Predictions of a model fitted to DFT for materials that may not exist (not simulated directly):

ML-r2SCAN+rVV10 run on Si₆₇N₃₃ glass (mass density 2.342 g cm⁻³) (remark: a learned potential made the glass) finished: mean bond length = 2.05 Å
ML-r2SCAN+rVV10 run on amorphous Fe66Ta21Al13 oxide (remark: a learned potential made the glass) finished: mean bond length = 1.98 Å